These calculated values have been blurred a little, so none is exact

At the approximate HSE06 level, Ga migration by the interstitial mechanism in Y2O3 (space group Ia-3) (bixbyite, charge +3) shows a migration barrier in all three dimensions of 1.44 eV.

At the approximate r²SCAN level, Mn_i diffusion in gallium antimonide (q = +1, unpaired electrons: 4) shows a migration barrier in all three dimensions of 0.46 eV.

At the approximate r²SCAN level, migration of the Ge_Al–V_Al pair in aluminum arsenide (q = -2) shows a migration barrier in all three dimensions of 2.05 eV.

At the approximate HSE06 level, Na_i diffusion in zircon-type ZrSiO4 (q = +1) shows a [0 0 1] migration barrier of 0.47 eV.

According to approximate r²SCAN, Mn_i diffusion in bixbyite indium sesquioxide (q = +3, unpaired electrons: 4) (remark: r2SCAN's barrier changed by +0.40 eV from the smaller supercell to the larger, so it may not be converged in the cell's size) has a migration barrier in all three dimensions of 0.96 eV.

According to approximate r²SCAN, Fe migration by the interstitial mechanism in Y3Al5O12 (space group Ia-3d) (garnet, charge +3, unpaired electrons: 5) has a migration barrier in all three dimensions of 0.73 eV.

At the approximate r²SCAN level, C_i diffusion in bixbyite scandium(III) oxide (q = +4) shows a migration barrier in all three dimensions of 1.95 eV.

At the approximate HSE06 level, Co_i diffusion in hexagonal lanthanum(III) oxide (q = +1, unpaired electrons: 2) shows a migration barrier in the (0 0 1) plane of 1.13 eV.

At the approximate r²SCAN level, O_i diffusion in aluminum shows a migration barrier in all three dimensions of 1.48 eV.

According to approximate r²SCAN, Na migration by the interstitial mechanism in GeO2 (space group P3121) (α-quartz, charge +1) (remark: 1 of the search's elastic bands or relaxations gave no result, which could hide a lower path) has a [0 0 1] migration barrier of 0.17 eV.

According to approximate r²SCAN, As migration by the interstitial mechanism in ZrO2 (space group P21/c) (monoclinic, charge -1) has a migration barrier in the (1 0 0) plane of 2.1 eV.

At the approximate r²SCAN level, Ga_i diffusion in orthorhombic disilicon dinitride oxide (q = +1) shows a [0 0 1] migration barrier of 0.36 eV.

According to approximate HSE06, La_i diffusion in corundum aluminium oxide (q = +3) (remark: r2SCAN's barrier changed by -0.49 eV from the smaller supercell to the larger, so it may not be converged in the cell's size; In r2SCAN a form with the displaced host atom further from the guest, or the host further rearranged, lies up to 0.6 eV below the lowest compact form) has a migration barrier in all three dimensions of 3.91 eV.

At the approximate HSE06 level, Cl_i diffusion in hexagonal boron nitride (q = -1) shows a migration barrier in the (0 0 1) plane of 0.11 eV.

At the approximate r²SCAN level, B_i diffusion in zinc(II) selenide (q = +1) shows a migration barrier in all three dimensions of 0.99 eV.

According to approximate HSE06, B_i diffusion in wurtzite beryllia (q = +3) (remark: r2SCAN's barrier changed by +0.32 eV from the smaller supercell to the larger, so it may not be converged in the cell's size) has a migration barrier in all three dimensions of 1.69 eV.